Machine-learning estimates, not calculations

- β-Ga2O3, complex of a cobalt interstitial and a cobalt atom at an interstitial site: ML-estimated HSE06 binding energy of the pair in charge state 0 -0.12 eV
- zinc-blende GaAs [F-43m], F substituting for As next to a Ga atom occupying an As site: surrogate HSE06 reaction energy gain for F_As(+2) + Ga_As(-2) → F_As–Ga_As(0) 1.41 eV
- cubic diamond (C), O on C's site next to interstitial F: estimated HSE06 (remark: shallow levels aren't counted) CBM-referenced depth of ε(0/-1) 1.64 eV
- alpha-quartz SiO2 [P3221], interstitial Na paired with Ga at a site normally held by O at nearest-neighbour distance: surrogate HSE06 (remark: shallow levels aren't counted) location of ε(+4/+3) above the valence band edge 0.83 eV
- alpha-GaN, Nb replacing a Ga atom next to an extra, interstitial Mn atom: ML-predicted HSE06 energy lowering upon pairing, Nb_Ga(+2) + Mn_i(+2) → Nb_Ga–Mn_i(+4) -1.56 eV
- HfO2 [Pca21], Si_i in the -2 charge state, polar orthorhombic: ML-estimated r2SCAN long-range migration barrier 0.94 eV
- monoclinic ZrO2 [P21/c], Ag atom occupying a Zr site paired with substitutional Si on the O sublattice: ML-predicted HSE06 (remark: shallow levels aren't counted) thermodynamic charge transition level (+3/+1) from the valence band 2.37 eV
- HfZrO4 [Pc], C substituting for Zr next to La substituting for Hf, an ordered alloy: ML-HSE06 binding energy (positive if they attract) (Fermi level at the host's own trapped hole's level) 0.82 eV
- α-Al2O3, first-neighbour pair formed by interstitial Mn and the F interstitial: estimated HSE06 (remark: shallow levels aren't counted) +2/+1 level relative to the VBM 2.03 eV
- 3C-SiC, nearest-neighbor pair of Sn in place of one C atom and Ge replacing a Si atom: ML-predicted HSE06 association energy for Ge_Si(0) + Sn_C(+2) → Ge_Si–Sn_C(+2) -0.07 eV
- diamond cubic Si, one Co atom in an interstitial position next to the Au-on-Si substitution: surrogate HSE06 binding energy (positive if they attract) (between neutral defects) 1.45 eV
- wurtzite AlN [P63mc], 1NN complex of one S atom in place of a host N atom with the Mn-on-Al substitution: ML-estimated HSE06 complex binding energy with E_F at the conduction band's bottom 0.92 eV
- bixbyite In2O3, 1NN complex of a single P atom replacing O with F at an interstitial site: ML-HSE06 (remark: shallow levels aren't counted) energy of the +4/+2 transition above the valence band top 1.62 eV
- rutile SnO2, Nb on the Sn site next to Si at an O site: ML-predicted HSE06 (remark: shallow levels aren't counted) +3/+1 ionization level above the VBM 1.83 eV
- rutile GeO2, interstitial beryllium beside an Y_Ge substitution: estimated HSE06 defect-pair binding energy for Y_Ge(0) + Be_i(+2) → Y_Ge–Be_i(+2) 0.61 eV
- bulk 2H-WSe2, Ti substituting for W beside Mo in place of one W atom: estimated HSE06 binding energy of the pair in charge state 0 -0.09 eV
- SiGe, ordered as zinc blende (the real alloy is random), Cr on interstitial sites in the 0 charge state: estimated r2SCAN migration barrier 0.79 eV
- BN [F-43m], La replacing a B atom next to S at a N site: estimated HSE06 (remark: shallow levels aren't counted) ε(+2/+1) above the valence band maximum 0.52 eV
- bixbyite Sc2O3, W on the Sc site paired with a Sc vacancy in charge state 0: ML-estimated HSE06 migration barrier 3.51 eV
- β-Si3N4, complex of substitutional bromine on the nitrogen sublattice and a vacancy on the nitrogen site: ML-predicted HSE06 binding energy (positive if they attract) (Fermi level at the valence band's top) -1.67 eV
- cubic Y2O3 [Ia-3], Cl_O-In_Y pair: surrogate HSE06 binding energy (positive if they attract) (Cl_O(+2) + In_Y(+1) → Cl_O–In_Y(+3)) 0.6 eV
- α-BeO, Cl_i interstitial next to a Na atom at an interstitial site: ML-HSE06 (remark: shallow levels aren't counted) transition level below conduction band (+1/0) 4.63 eV
- fluorite CaF2, 1NN complex of Ga substituting for Ca with one F atom in an interstitial position: ML-HSE06 pair binding energy (Ga_Ca(+1) + F_i(0) → Ga_Ca–F_i(+1)) 0.21 eV
- rhombohedral LaAlO3, C_La substitutional defect in the first coordination shell of Be at a site normally held by La: ML-estimated HSE06 binding energy (attraction positive) for Be_La(+1) + C_La(+2) → Be_La–C_La(+3) 1.16 eV
- TiO2, Fe(i) in the +1 charge state, rutile: surrogate HSE06 long-range migration barrier 0.75 eV